Machine-learning estimates, not calculations

| formula | symmetry | case | method | remark | result |
|---|---|---|---|---|---|
| quartz (SiO2) | P3221 | phosphorus atom occupying a silicon site next to an extra, interstitial carbon atom | surrogate HSE06 | shallow levels aren't counted | transition level above valence band (+3/+2) 1 eV |
| monoclinic HfO2 | - | interstitial Cu paired with the N interstitial at nearest-neighbour distance | ML-estimated HSE06 | shallow levels aren't counted | transition level above valence band (+3/+2) 1.9 eV |
| monoclinic Ga2O3 | - | Mo_Ga substitutional defect adjacent to a single Cl atom replacing O | ML-estimated HSE06 | - | binding energy evaluated at the conduction band's bottom 0.02 eV |
| 4H-SiC | P63mc | B on Si's site next to Zn on Si's site | estimated HSE06 | - | E_B (neutral) 0.57 eV |